Output of a DFT surrogate for materials that may not exist.

CrBaO4 [I4_1/amd], evaluated at temperature T = 300 K
functional: ML-r2SCAN
κ_lat without phonon-isotope scattering: 3.16 W m⁻¹ K⁻¹